compound; space group; system; method; result
Mn4GeSe6; Cc; neutral missing Se atom, in the selenium-rich limit; ML-r2SCAN+rVV10; formation energy 1.74 eV
TaCoGa; I4mm; (110) surface; ML-RPBE; RPBE adsorption energy of N -1.22 eV